A fitted model's guesses:

[ML-r²SCAN] BiAlCr2S6 [P21/m]: estimated min. direct gap = 1.50 eV
[ML-r²SCAN] La8ScRh4Au2 [C2/m]: universal anisotropy factor AU = 0.64
[ML-r²SCAN] Mg2Pd5B2 [Fm-3m]: volume-specific absorption cross-section σ_abs/V of a small sphere in H₂O (400–700 nm) = 21.1 μm²/μm³
[ML-r²SCAN] Ca2Ag4Zn3Ga [P-4m2]: product of resistivity and electron mean free path along the most favourable axis = 10.8 ×10⁻¹⁶ Ω m²